Neural-network predictions for known or invented materials (not calculations)

ML-r²SCAN+rVV10 with HSE06 band edges run on monoclinic Ga2O3(100)/hexagonal AlN(10-10) finished: valence band step from the substrate to the film = -1.51 eV
ML-r²SCAN+rVV10 with HSE06 band edges run on I4/mmm Th2N2Te(101) on I4/mmm Sr3Ti2O7(001) finished: valence band step from the substrate to the film = 2.59 eV
ML-r²SCAN+rVV10 with HSE06 band edges run on P42/mnm MgF2(100) on F-43m GaAs(110) finished: valence band step from the substrate to the film = -6.65 eV
ML-r²SCAN+rVV10 with HSE06 band edges run on cubic CsPbBr3(110)/cubic ZnSe(110) finished: valence band step from the substrate to the film = 0.37 eV
ML-r²SCAN+rVV10 with HSE06 band edges run on P42/mnm CoF2(100) on Fm-3m RbCl(100), fit 2 finished: valence band step from the substrate to the film = 0.18 eV
ML-r²SCAN+rVV10 with HSE06 band edges run on tetragonal LaOF(001)/hexagonal MoTe2(0001), lattice match 2 finished: valence band step from the substrate to the film = -1.73 eV
ML-r²SCAN+rVV10 with HSE06 band edges run on monoclinic As2Se3(010)/cubic ZnGa2O4(110) finished: valence band step from the substrate to the film = 2.47 eV
ML-r²SCAN+rVV10 with HSE06 band edges run on P42/mnm MgF2(100) on P63/mmc MoSe2(0001) finished: valence band step from the substrate to the film = -5.98 eV
ML-r²SCAN+rVV10 with HSE06 band edges run on tetragonal MgF2(100)/hexagonal WSe2(0001) finished: valence band step from the substrate to the film = -6.22 eV
ML-r²SCAN+rVV10 with HSE06 band edges run on tetragonal CuInS2(101)/tetragonal CuInSe2(101) finished: valence band step from the substrate to the film = -0.13 eV
ML-r²SCAN+rVV10 with HSE06 band edges run on InSe(0001) [P-6m2]/monoclinic MnPS3(001), lattice match 2 finished: valence band step from the substrate to the film = 1.14 eV
ML-r²SCAN+rVV10 with HSE06 band edges run on P63/mmc BN(0001) on Pmc21 AlInN2(010) [wurtzite (10-10)] finished: valence band step from the substrate to the film = -0.53 eV
ML-r²SCAN+rVV10 with HSE06 band edges run on F-43m GaSb(110) on Pm-3m SrTiO3(100) finished: valence band step from the substrate to the film = 2.86 eV
ML-r²SCAN+rVV10 with HSE06 band edges run on P42/nmc ZrO2(001) on P42/mnm SnO2(101) finished: valence band step from the substrate to the film = -0.38 eV
ML-r²SCAN+rVV10 with HSE06 band edges run on P63/mmc GaS(0001) on Pnma MoS3(100) finished: valence band step from the substrate to the film = -0.25 eV
ML-r²SCAN+rVV10 with HSE06 band edges run on InSe(0001) [P-6m2]/orthorhombic LiC(112), lattice match 2 finished: valence band step from the substrate to the film = 1.17 eV
ML-r²SCAN+rVV10 with HSE06 band edges run on Fm-3m LiI(100) on P-4m2 AlInAs2(112) [zincblende (110)] finished: valence band step from the substrate to the film = -1.57 eV
ML-r²SCAN+rVV10 with HSE06 band edges run on R-3m RbSmS2(11-20) on Pm-3m SrTiO3(100) (remark: 4f levels left out) finished: valence band step from the substrate to the film = 1.54 eV
ML-r²SCAN+rVV10 with HSE06 band edges run on P-3m1 CaMg2As2(0001) on P4/nmm CaHI(001) finished: valence band step from the substrate to the film = 3.21 eV
ML-r²SCAN+rVV10 with HSE06 band edges run on P2/c ScTaO4(010) on F-43m InP(110) finished: valence band step from the substrate to the film = -2.87 eV
ML-r²SCAN+rVV10 with HSE06 band edges run on rock-salt NdN(100)/cubic Y2O3(110) (remark: 4f levels left out) finished: valence band step from the substrate to the film = 2.83 eV
ML-r²SCAN+rVV10 with HSE06 band edges run on orthorhombic YAlO3(100)/cubic Si(110), lattice match 3 finished: valence band step from the substrate to the film = -4.44 eV
ML-r²SCAN+rVV10 with HSE06 band edges run on monoclinic As2Te3(100)/orthorhombic SiS2(100) finished: valence band step from the substrate to the film = 2.09 eV
ML-r²SCAN+rVV10 with HSE06 band edges run on cubic BaSnO3(110)/cubic BaSnO3(110), lattice match 2 finished: valence band step from the substrate to the film = 0.07 eV
ML-r²SCAN+rVV10 with HSE06 band edges run on cubic Ge(100)/tetragonal ZnP2(001) finished: valence band step from the substrate to the film = 1.30 eV
ML-r²SCAN+rVV10 with HSE06 band edges run on P63/mmc MnTe(11-20) on I41/amd HfSiO4(101) finished: valence band step from the substrate to the film = 3.59 eV
ML-r²SCAN+rVV10 with HSE06 band edges run on trigonal BaZnO2(10-10)/rhombohedral Al2O3(0001) finished: valence band step from the substrate to the film = 1.19 eV
ML-r²SCAN+rVV10 with HSE06 band edges run on cubic BaZrO3(110)/cubic Cs2PbCl6(110) finished: valence band step from the substrate to the film = 1.23 eV
ML-r²SCAN+rVV10 with HSE06 band edges run on R-3m Ca2AsI(10-14) on Amm2 La4O4Se3(100) finished: valence band step from the substrate to the film = 1.07 eV
ML-r²SCAN+rVV10 with HSE06 band edges run on Fm-3m SrF2(111) on I-42d CuInS2(101), fit 2 finished: valence band step from the substrate to the film = -4.51 eV
ML-r²SCAN+rVV10 with HSE06 band edges run on rhombohedral Sr2NI(10-11)/tetragonal PtS(110) finished: valence band step from the substrate to the film = -0.17 eV
ML-r²SCAN+rVV10 with HSE06 band edges run on I41/amd ZrSiO4(100) on P-4m2 Ga2AsP(001) [zincblende (100)] finished: valence band step from the substrate to the film = -4.50 eV